Calculated results with some random noise added

compound; space group; case; functional; remark; result
ferroelectric orthorhombic HfO2; -; Hf-site Ti next to O-site N (Ti_Hf–N_O); approximate HSE06; -; transition level above valence band (+3/+1) 2.09 eV
4H-SiC; P6_3mc; interstitial C next to C-site Cl (C_i–Cl_C); approximate HSE06; "Cl_C–C_i(0) has rearranged away from the named sites; Cl_C–C_i(-1) has rearranged away from the named sites"; transition level above valence band (0/-1) 2.87 eV
β-Ga2O3; C2/m; Ga-site Zr next to Ga-site Li (Zr_Ga–Li_Ga); approximate HSE06; -; transition level above valence band (0/-1) 0.92 eV